ML-r2SCAN shifted to the HSE06 gap gives YMg3B9O18 (P63/m) an estimated onset energy in excess of the band gap E_g of 0.396 eV.